Provenance: each value below was estimated by a machine-learned model emulating the named method, and none was calculated or measured. Some random noise has been added.

Our estimated HSE06 estimate of the neutral-pair binding energy (positive when the pair is more stable than its separate neutral parts) for Cu on the Si sublattice adjacent to a single Y atom replacing Si in Si is about 1.7 eV.
Estimated HSE06 predicts the neutral binding energy (referenced to the two isolated neutral defects, positive if pairing is favoured) for a single Na atom replacing Ge directly beside the La-on-Ge substitution in Ge (Fd-3m) to be 2.90 eV.
If you need the cumulative binding energy for a vacancy whose nearest neighbours include one P and two In in silicon (remark: all defects neutral), estimated HSE06 gives about 4.93 eV.
For reference, the estimated HSE06 interstitial-to-cluster binding energy for the N2V complex in germanium with a single Zn interstitial attached (remark: all defects neutral) is 3.73 eV.
For the Al_Si substitutional defect next to B at an interstitial site in SiGe (F-43m), the estimated HSE06 pair dissociation energy (energy needed to split the neutral pair into isolated neutral defects) is 1.63 eV.
Estimated HSE06 puts the overall binding energy for the vacancy-centred B3GaV cluster in germanium (remark: all defects neutral) at 0.35 eV.
For the binding energy (cost of moving the two defects far apart, all species neutral) of an interstitial Ag atom and the Pd interstitial in adjacent positions in the Ge (Fd-3m) lattice, estimated HSE06 yields about 0.5 eV.
If you need the pair binding energy (neutral charge states, negative if unbound) for the defect formed when an empty Ge lattice site captures the S_i defect in SiGe, estimated HSE06 gives about 2.8 eV.
[estimated HSE06] The binding energy for an empty Ge lattice site and Ca occupying one Si site on neighbouring sites in SiGe, ordered as zinc blende (the real alloy is random) (remark: all defects neutral) is about 2.4 eV.
The entry for substitutional Pd directly beside one Mg atom in place of a host Ge atom in germanium records the estimated HSE06 neutral-pair binding energy (positive when the pair is more stable than its separate neutral parts) as 1.43 eV.
Note on a cluster of one S and one Te substituted next to a vacancy in germanium: total binding energy (neutral cluster relative to all its separate neutral parts, positive if bound) with estimated HSE06 is about 4.57 eV.
For the neutral-pair binding energy (positive when the pair is more stable than its separate neutral parts) for a substitutional Bi atom and Be occupying one Ge site side by side in germanium, the estimated HSE06 value is 1.81 eV.
According to estimated HSE06, the pair binding energy for a pair of adjacent defects in Si comprising S on a host lattice site and one Cr atom in an interstitial position (remark: all defects neutral) equals about 1.1 eV.
Estimated binding energy (separated minus paired, all defects neutral) for SiGe containing a single Na atom replacing Si and substitutional C on the Ge site as nearest neighbours (estimated HSE06): 1.3 eV.
Using estimated HSE06, we find that the pairing energy (isolated neutral defects minus neutral pair, positive if bound) for W at a site normally held by Ge as a nearest neighbour of one Zr atom in place of a host Ge atom in germanium is about 1.35 eV.
For a vacancy whose nearest neighbours include two In and two Sb in Ge, the estimated HSE06 total binding energy (fully separated minus clustered, neutral charge states throughout) is 5.0 eV.
